Estimates from a network trained on simulations for known or invented materials.

W5Si3–InAlAs2 (001) interface
functional: ML-r²SCAN
interface energy: 1.56 J/m²

Ir2P–InAlAs2 (001) interface
functional: ML-r²SCAN
interface energy: 0.82 J/m²

TiB2–GaAs (110) interface
functional: ML-r²SCAN
interface energy: 2.12 J/m²

Pd3Sn–O-terminated diamond (001) interface
functional: ML-r²SCAN
interface energy: -0.55 J/m²

TiAl on c-BN(001)
functional: ML-r²SCAN
interface energy: 2.13 J/m²

RhGe–InAlAs2 (110) interface
functional: ML-r²SCAN
interface energy: 0.81 J/m²

AuGa–α-Ga2O3 (0001) interface
functional: ML-r²SCAN
interface energy: 1.02 J/m²

Pt3In–c-BN (110) interface
functional: ML-r²SCAN
interface energy: 3.72 J/m²